Calculated results with some random noise added

At the approximate HSE06 level, F at an O site next to a N interstitial in m-HfO2 (remark: F_O–N_i can rearrange into a lower defect) shows a transition level for +3/+2 relative to the VBM of 2.03 eV.